Ba4AgSb8RuRh6 (space group Cmmm) / ML-r2SCAN / cohesive energy (E_coh) 4.3 eV per atom
CuAgF4 (space group P-1) / ML-r2SCAN / cohesive energy (E_coh) 3.3 eV per atom
IrTe4 (space group P2_1/c) / ML-r2SCAN+rVV10 / cohesive energy (E_coh) 3.7 eV per atom
Pa3Al6Ir8Pt4 (space group I4/mmm) / ML-r2SCAN / cohesive energy (E_coh) 6.7 eV per atom
Mg3Ta3VO13 (space group I23) / ML-r2SCAN+rVV10 / cohesive energy (E_coh) 6.6 eV per atom
K2Ti(AcO3)2 (space group P-1) / ML-r2SCAN / cohesive energy (E_coh) 5.8 eV per atom
LaPdGe3 (space group I4mm) / ML-r2SCAN+rVV10 / cohesive energy (E_coh) 4.9 eV per atom
Y3Sb2Se (space group P-3m1) / ML-r2SCAN / cohesive energy (E_coh) 5.0 eV per atom
Mg3Be3Ga2O9 (space group R-3m) / ML-r2SCAN / cohesive energy (E_coh) 5.5 eV per atom
HgMnAl4Se8 (space group P-4) / ML-r2SCAN+rVV10 / cohesive energy (E_coh) 3.8 eV per atom
Ca6Eu6Zr6B10N7 (space group P2) / ML-r2SCAN / cohesive energy (E_coh) 5.5 eV per atom
Be3Zn2Ge4 (space group C222_1) / ML-r2SCAN / cohesive energy (E_coh) 3.1 eV per atom